Properties predicted by machine learning for possibly hypothetical materials (not simulated directly).

a GaP0.125As0.875/GaAs heterostructure, coherently strained to (001)-oriented GaP was studied in ML-HSE06+SOC (remark: this method failed a lab check), where its Ev(GaAs0.875P0.125) - Ev(GaAs) equals -0.1 eV.
Within ML-r2SCAN+rVV10, monolayer SnS on Nb2CS2 is found to have an unrelaxed work of separation W_sep of 0.4 J/m^2.
Within ML-HSE06 hybrid DFT, Th4PS3 (Pm-3m) is found to have a predicted band-gap energy of 0.0 eV.
monoclinic SrCuSi2 (P2_1/m) was studied in ML-r2SCAN+rVV10, where its enthalpy of formation equals -0.4 eV per atom.
Os(0001) on a rock salt-structured SrO(001) substrate was studied in ML-r2SCAN+rVV10 (remark: this method failed a lab check), where its work of separation W_sep equals 1.0 J/m^2.
amorphous Si0.53Al0.36Ta0.11O1.058N0.545 was studied in ML-HSE06 hybrid DFT (remark: a learned potential made the glass), where its predicted gap with tail states equals 3.9 eV.
the Cu3Au(111)/SnO(001) interface was studied in ML-r2SCAN+rVV10 with HSE06 band edges (remark: this method failed a lab check), where its electron Schottky barrier equals -0.3 eV.
RbSmS2 (P-3m1) was studied in ML-r2SCAN+rVV10, where its valence-band hole effective mass equals 1.0 m_0.